Machine-learning estimates, not calculations

C on N's site next to In on B's site in hexagonal BN was studied in surrogate HSE06, where its binding energy (positive if they attract) (C_N(-1) + In_B(0) → C_N–In_B(-1)) equals 0.41 eV.
Within ML-estimated r2SCAN, substitutional F on the C sublattice diffusing with a C vacancy with charge +1 in SiC (space group F-43m) (3C) is found to have a migration barrier of 3.94 eV.
Within estimated r2SCAN, the +3 state of Mo_i in θ-Al2O3 is found to have an energy barrier for diffusion (excluding formation) of 1.6 eV.
Within ML-estimated r2SCAN, substitutional Al on the Nb sublattice diffusing with a Nb vacancy in Nb (bcc) is found to have a hopping barrier for long-range diffusion of 0.97 eV.
Within ML-HSE06, a tantalum atom occupying a hafnium site next to tungsten at a hafnium site in monoclinic HfO2 (space group P21/c) (remark: shallow levels aren't counted) is found to have a E(-2/-3) − E_VBM of 5.52 eV.
Within ML-estimated HSE06, F on O's site next to Sn on Zr's site in monoclinic ZrO2 (remark: shallow levels aren't counted) is found to have a +1/-1 thermodynamic level (from VBM) of 3.87 eV.
The Mg_C-Ni_i pair in diamond (C) was studied in estimated HSE06 (remark: shallow levels aren't counted), where its energy of the 0/-1 transition above the valence band top equals 2.91 eV.
Within ML-predicted r2SCAN, interstitially diffusing Ta in the +3 charge state in ZnS (space group F-43m) (zinc-blende) is found to have a migration barrier of 1.22 eV.